## LiZnSb (F-43m)
ML-r²SCAN results
hole Frohlich coupling: 0.295